# Predictions of a model fitted to DFT for real and hypothetical materials (not calculations)

ML-r2SCAN+rVV10 predicts that hexagonal Ti(0001) on a cubic HfN(100) substrate (remark: this method failed a lab check) has a work of separation of 3.41 J m⁻².
ML-r2SCAN+rVV10 predicts that amorphous Ta37Hf36Ir27 oxide (remark: a learned potential made the glass) has a Young's modulus of 106 GPa.